La0.5Bi0.5ScO3/NaSbO3 on AgNbO3(001) by an ML model of a dielectric-dependent hybrid+SOC (remark: this method failed a lab check) → electron barrier from the first layer into the second -2.20 eV